# A fitted model's guesses for possibly hypothetical materials (not calculations)

Formula  Space group  Theory  Largest longitudinal piezoelectric charge coefficient [pC/N]
InAgPt2Zr2  I-42d, No. 122  ML-r2SCAN  1.4
ordered CdTe0.5S0.5  P-4m2, No. 115  ML-r2SCAN  5.1